Approximate values from a learned model for known or invented materials

Within ML-DFT-r2SCAN, PtSn2 on GaSb(110) is found to have an interfacial energy of 0.6 J/m².
Within an ML model of a dielectric-dependent hybrid + SOC, the β-In$_{0.25}$Al$_{0.75}$GaO$_3$/β-AlGaO$_3$ interface grown on β-Al$_{0.25}$Ga$_{1.75}$O$_3$(−201) (remark: this method failed a lab check) is found to have a barrier height for electrons going from β-Al$_{0.75}$In$_{0.25}$GaO$_3$ to β-AlGaO$_3$ of 0.3 eV.
Within ML-DFT-r2SCAN, ordered PuTiPbSe$_{2.5}$S$_{2.5}$ (P2$_1$/c) is found to have an effective mass (holes) of 1.5 m0.
a-Al$_{18}$B$_{34}$Ta$_{48}$ was studied in ML-DFT-r2SCAN (remark: a learned potential made the glass; the modulus is about 15% above a fully relaxed glass's), where its Young's modulus E equals 230 GPa.
Within ML-DFT-r2SCAN, Pd$_5$CuSb(001) (P4/mmm) is found to have an E$_{vac}$ − E$_F$ of 4.8 eV.
Sr$_5$SiNiMoO$_{11}$ (P1) was studied in ML-r²SCAN+U and HSE06, where its static dielectric constant ε$_0$ equals 17.
Within ML-DFT-r2SCAN, amorphous Ge17Sb15Te39Se29 (remark: a learned potential made the glass) is found to have a low-frequency dielectric constant of 23.
amorphous Hf0.8Sc0.2O1.9 on Si was studied in ML-r²SCAN with hybrid band edges (remark: a learned potential made the glass; this method failed a lab check), where its barrier height for electrons going from Si to Hf$_{0.8}$Sc$_{0.2}$O$_{1.9}$ equals 1.5 eV.
ordered PtSi$_{0.5}$Ge$_{0.5}$(11-20) (P-6m2) was studied in ML-DFT-r2SCAN, where its γ$_{surf}$ equals 1.2 J/m².
Within ML-r²SCAN+rVV10, P6$_3$/mmc Nb$_4$AlC$_3$(0001) grown on Pbcn Mo$_2$C(111) (remark: this method failed a lab check) is found to have a W$_{sep}$ of 4.5 J/m².
Within ML-DFT-HSE06, Sr$_2$HoTa$_2$SbO$_{10}$ (P2$_1$2$_1$2$_1$) (remark: 4f levels left out) is found to have a predicted energy gap of 4.1 eV.
a P6$_3$/mmc Hf(10-10)/R-3c MgCO$_3$(10-14) Schottky contact was studied in ML-r²SCAN+rVV10 with HSE06 band edges (remark: this method failed a lab check), where its n-type Schottky barrier equals 1.8 eV.
melt-quenched amorphous Ge$_{0.71}$Nb$_{0.2}$Bi$_{0.05}$Ti$_{0.04}$O$_{2.075}$ was studied in ML-r²SCAN+rVV10 (remark: a learned potential made the glass), where its formation energy equals -2.0 eV/atom.
Within ML-r²SCAN+rVV10, (PH$_4$)Cl·3HF (R3) is found to have an effective mass (holes) of 5 m0.
Within ML-DFT-r2SCAN, amorphous La89Zr11 oxynitride with 16% N (remark: a learned potential made the glass) is found to have a low-frequency dielectric constant of 27.
Within ML-DFT-r2SCAN, a film of Cr$_3$Mn on a-HfSiO$_4$ (remark: a learned potential made the glass) is found to have an unrelaxed work of separation of 1.8 J/m².